Throughout this document, values are a machine-learned model's estimates of what the named functional would produce, not calculations or measurements. Some random noise has been added.

With ML-HSE06, the binding energy (positive if they attract) (between neutral defects) for interstitial Pt next to interstitial Pt in Si2N2O (Cmc21) is 1.7 eV.
In ML-HSE06, the binding energy of the complex (energy cost of separating the pair) for neutral defects associated with a Sc-for-Ti substitution complexed with interstitial Pt in anatase O2Ti is about 3.59 eV.
ML-HSE06 puts the binding energy (positive if they attract) (between neutral defects) for Ag_i–Au_Be in wurtzite beryllium oxide at 6.31 eV.
Method: ML-HSE06; property: binding energy (positive if they attract) (between neutral defects); structure: the Zn-S pair (Znᵢ–Sᵢ) in quartz (silicon dioxide) (P3₂21); value: 3.50 eV.
System: an O_i-La_In pair in CuAu-I ordered In0.5Ga0.5As (No. 115, ordered arrangement of the alloy atoms); functional: ML-HSE06; binding energy (neutral pair from neutral constituents, isolated defects minus complex): 0.9 eV.
Our ML-HSE06 estimate of the pair binding energy (neutral defects, positive = bound) for the Hf_i–Ti_i center in hafnon (hafnium silicate) is 0.5 eV.
Based on ML-HSE06, the binding energy of the complex (positive = bound) for neutral pair from neutral constituents for W replacing Cu next to a Cu vacancy defect (W_{Cu}–Vac_{Cu}) in cuprite (Cu2O) is estimated at about 2.49 eV.
Based on ML-HSE06, the pair binding energy (neutral defects, isolated defects minus complex) for the (O_{i} + Bi_{Be}) complex in wurtzite BeO (P63mc) is estimated at 4.8 eV.
The ML-HSE06 functional places the complex binding energy for neutral defects (> 0 is attractive) for the Pt_i–C_P center in zinc-blende InP (F-43m) at 0.7 eV.
